Machine-learning estimates, not calculations

Compound & Functional & Remark & Work of separation W_sep [J/m^2] \\
\hline
Pbcn Mo2C(101) on Fm-3m Ir(100) & estimated r2SCAN+rVV10 & - & 5.23 \\
antifluorite Na2O(110) grown on orthorhombic LaGaO3(001) & estimated r2SCAN+rVV10 & - & 1.68 \\
hexagonal V2AlC(0001) grown on orthorhombic Zr3AlN(001) & estimated r2SCAN+rVV10 & - & 3.88 \\
monoclinic Ba2ZnO3(001) grown on double perovskite Ca3WO6(001) & estimated r2SCAN+rVV10 & - & 1.24 \\
cubic InP(111)A grown on rhombohedral RbLuSe2(0001) & estimated r2SCAN+rVV10 & - & 0.31 \\
P-6m2 WC(11-20) on R-3m Sr3V2O8(01-12) & estimated r2SCAN+rVV10 & this method failed a lab check: work of separation & 1.26 \\
orthorhombic Ag2SeO4(011) grown on cubic RbAu(100) & estimated r2SCAN+rVV10 & - & 0.8 \\
AuCu3-type TmIn3(110) grown on orthorhombic Hf3AlN(010) & estimated r2SCAN+rVV10 & - & 3.3 \\
I4/mcm Zr2Si(211) on P6/mmm YbSi2(11-20) & estimated r2SCAN+rVV10 & - & 2.39 \\
Fm-3m TaC(100) on Pm-3m HfRu(100) & estimated r2SCAN+rVV10 & - & 5.26 \\
L12 NbRh3(111) grown on hexagonal V2AlC(0001) & estimated r2SCAN+rVV10 & - & 5.5 \\
cubic Ta3Al2C(110) grown on AlB2-type YSi2(11-20) & estimated r2SCAN+rVV10 & - & 2.87 \\
orthorhombic HfSi(001) grown on TiO2(110) [P42/mnm] & estimated r2SCAN+rVV10 & this method failed a lab check: work of separation & 1.5 \\
F-43m ZnTe(110) on Pnnm RuAs2(101) & estimated r2SCAN+rVV10 & - & 0.96 \\
orthorhombic TiGe2(111) grown on anti-ThCr2Si2-type Gd2BiO2(001) & estimated r2SCAN+rVV10 & - & 2.15 \\
tetragonal Ir3Si(001) grown on cubic ZrC(100) & estimated r2SCAN+rVV10 & - & 3.69 \\
cubic Ta3Al2C(100) grown on orthorhombic Ag2SiO3(001) & estimated r2SCAN+rVV10 & this method failed a lab check: work of separation & 3.19 \\
Im-3m Nb(110) on P-43m Cu3TaSe4(110) & estimated r2SCAN+rVV10 & this method failed a lab check: work of separation & 1.74 \\
trirutile MgSb2O6(001) grown on orthorhombic SrSi6N8(100) & estimated r2SCAN+rVV10 & - & 3.91 \\
Pm-3m CsHgF3(110) on P-4m2 InGaP2(100) [zincblende (110)] & estimated r2SCAN+rVV10 & - & 1.33 \\
rutile IrO2(110) grown on cubic YP(100) & estimated r2SCAN+rVV10 & - & 2.02 \\
fcc Pt(100) grown on tetragonal Ti2N(110) & estimated r2SCAN+rVV10 & - & 6.21 \\
cubic LuMg(100) grown on cubic YH2(111) & estimated r2SCAN+rVV10 & - & 1.55 \\
TaN(10-10) [P-6m2] grown on antifluorite Ir2P(110) & estimated r2SCAN+rVV10 & - & 2.11 \\